Machine-learning estimates, not calculations

With surrogate r2SCAN+rVV10, we obtain for Nb5Te4 (110) [I4/m]/Nb3Au (100) [Pm-3n] a W_sep of 1.86 J/m².
Calculations on TiTc (100) [Pm-3m]/LuIr2 (110) [Fd-3m] with surrogate r2SCAN+rVV10 yield a W_sep of 5.03 J/m².
With surrogate r2SCAN+rVV10, we obtain for Pt3Si (110) [C2/m]/BaCO3 (001) [Pnma] (remark: this method failed a lab check: work of separation) a W_sep of 0.47 J/m².
With surrogate r2SCAN+rVV10, we obtain for Pt(001) on ScPO4(100) (zircon structure) (remark: this method failed a lab check: a work of adhesion's change between two substrates) a W_sep of 0.76 J/m².
With surrogate r2SCAN+rVV10, we obtain for ScPt3 (111) [Pm-3m]/Ir (111) [Fm-3m] a W_sep of 4.27 J/m².
Calculations on MoO2 (100) [P4_2/mnm]/TaSi2 (0001) [P6_422] with surrogate r2SCAN+rVV10 yield a W_sep of 2.21 J/m².
With surrogate r2SCAN+rVV10, we obtain for Nb3Se4 (10-10) [P6_3/m]/Co2Si (100) [Pnma] a W_sep of 2.33 J/m².
Calculations on NaH (100) [Fm-3m]/NdBO3 (101) [Pnma] with surrogate r2SCAN+rVV10 yield a W_sep of 0.56 J/m².
With surrogate r2SCAN+rVV10, we obtain for SrTl (110) [Pm-3m]/Co2Si (001) [Pnma] a W_sep of 2.16 J/m².
With surrogate r2SCAN+rVV10, we obtain for PtIn2 (110) [Fm-3m]/Pt6Si5 (001) [P2_1/m] a W_sep of 2.44 J/m².
Calculations on HfRu (110) [Pm-3m]/Zr5Te4 (100) [I4/m] with surrogate r2SCAN+rVV10 yield a W_sep of 1.67 J/m².
Calculations on InN (0001)A [P6_3mc]/K2PdCl6 (111) [Fm-3m] with surrogate r2SCAN+rVV10 yield a W_sep of 1.2 J/m².
With surrogate r2SCAN+rVV10, we obtain for Ta (110)/fluorite-structured ThO2 (111) (remark: this method failed a lab check: a work of adhesion's change between two substrates) a W_sep of 1.54 J/m².
With surrogate r2SCAN+rVV10, we obtain for Cmcm Sr2Ta2O7(010) on R-3m KHoS2(10-14) a W_sep of 0.79 J/m².
With surrogate r2SCAN+rVV10, we obtain for R-3c Ga2O3(0001) on F-43m GaSb(100) a W_sep of 1.01 J/m².
Calculations on P-3m1 CaI2(0001) on R-3m KErS2(0001) with surrogate r2SCAN+rVV10 yield a W_sep of 0.15 J/m².
Calculations on Ta2C (01-11) [P-3m1]/Pd2Si (0001) [P-62m] with surrogate r2SCAN+rVV10 yield a W_sep of 3.49 J/m².
Calculations on InGaAs2 (001) [P-4m2] [zincblende (100)]/RbErO2 (0001) [R-3m] with surrogate r2SCAN+rVV10 yield a W_sep of 0.37 J/m².
With surrogate r2SCAN+rVV10, we obtain for P21/m NbSe3(001) on I4/mmm Ba2ZnN2(101) (remark: this method failed a lab check: work of separation) a W_sep of 0.68 J/m².
With surrogate r2SCAN+rVV10, we obtain for Mo3Ga (100) [Pm-3n]/Ta2C (0001) [P-3m1] a W_sep of 5.07 J/m².
Calculations on MgAg (110) [Pm-3m]/Ni (110) [Fm-3m] with surrogate r2SCAN+rVV10 yield a W_sep of 2.87 J/m².
Calculations on P63/mmc PtSn(10-10) on I4/mmm K2MgH4(001) with surrogate r2SCAN+rVV10 (remark: this method failed a lab check: work of separation) yield a W_sep of 0.69 J/m².
With surrogate r2SCAN+rVV10, we obtain for Hf (10-10) [P6_3/mmc]/V2O5 (001) [P2_1/m] (remark: this method failed a lab check: work of separation) a W_sep of 5.36 J/m².
With surrogate r2SCAN+rVV10, we obtain for R-3m Y2C(0001) on Fm-3m NbC(100) a W_sep of 2.68 J/m².
With surrogate r2SCAN+rVV10, we obtain for Ru (0001) [P6_3/mmc]/ZrIr3 (100) [Pm-3m] a W_sep of 5.39 J/m².
Calculations on R-3c Al2O3(0001) on P-3m1 BaMg2Sb2(0001) with surrogate r2SCAN+rVV10 yield a W_sep of 2.1 J/m².
Calculations on VB (111) [Cmcm]/SrHBr (001) [P4/nmm] with surrogate r2SCAN+rVV10 (remark: this method failed a lab check: work of separation) yield a W_sep of 0.43 J/m².
With surrogate r2SCAN+rVV10, we obtain for YOF (0001) [R-3m]/CaPtO3 (010) [Cmcm] a W_sep of 0.87 J/m².
With surrogate r2SCAN+rVV10, we obtain for BaS (100) [Fm-3m]/Cu2HgSiTe4 (001) [I-42m] a W_sep of 0.69 J/m².
With surrogate r2SCAN+rVV10, we obtain for Ru (0001) [P6_3/mmc]/ScTe (10-10) [P6_3/mmc] a W_sep of 1.76 J/m².
With surrogate r2SCAN+rVV10, we obtain for La (111)/fluorite-structured SrF2 (110) (remark: this method failed a lab check: a work of adhesion's change between two substrates) a W_sep of 0.9 J/m².
Calculations on P63/mmc Dy(10-10) on Pnma BaSi2O5(100) with surrogate r2SCAN+rVV10 (remark: this method failed a lab check: work of separation) yield a W_sep of 0.94 J/m².